Crystal  Functional  Remark  Valence-band offset (film minus the substrate) [eV]
BaSnO3(100) with an AgCu2PS4(010) overlayer  ML-r2SCAN+rVV10 with HSE06 band edges  -  1.11
Sc2S3(001) with a Ge4As2Te7(0001) overlayer  ML-r2SCAN+rVV10 with HSE06 band edges  -  1.00
KMgF3(100) with an AlSb(100) overlayer  ML-r2SCAN+rVV10 with HSE06 band edges  -  6.08
6H SiC(0001)B with a cubic C(110) overlayer  ML-r2SCAN+rVV10 with HSE06 band edges  -  0.82
ZnO(10-10) with a LuVO4(100) overlayer  ML-r2SCAN+rVV10 with HSE06 band edges  -  -1.45
Bi2TeO6(110) with a Sb2TeSe2(0001) overlayer  ML-r2SCAN+rVV10 with HSE06 band edges  -  1.94
c-BN(110) with a rhombohedral LaAlO3(0001) overlayer  ML-r2SCAN+rVV10 with HSE06 band edges  -  -2.03
Li3As(10-10) with a BiOF(001) overlayer  ML-r2SCAN+rVV10 with HSE06 band edges  -  -3.80
K2HgO2(001) with a CaAgP(0001) overlayer  ML-r2SCAN+rVV10 with HSE06 band edges  -  3.47
RbHoSe2(11-20) with a SrF2(111) overlayer, lattice match 2  ML-r2SCAN+rVV10 with HSE06 band edges  4f levels left out  -5.08
MgGeAs2(100) with a CuInTe2(110) overlayer  ML-r2SCAN+rVV10 with HSE06 band edges  -  0.25
hexagonal ZnS(0001)A [4H polytype] with a RbLaS2(0001) overlayer  ML-r2SCAN+rVV10 with HSE06 band edges  -  3.07